Calculated results with some random noise added

Q: What does approximate HSE give for the (C_O–Ba_Hf) defect complex in baddeleyite-type hafnium oxide (remark: Ba_Hf–C_O(-2) has rearranged away from the named sites; the host may rearrange around Ba_Hf–C_O(-2))?
A: The charge-state transition level (2−/4−) referenced to the VBM is 5.06 eV.

Task: estimate the approximate HSE result for the (Vac_N–Y_Al) defect complex in aluminum nitride (remark: at or just beyond a band edge in HSE06).
Answer: charge-state transition level (2−/3−) referenced to the VBM 5.92 eV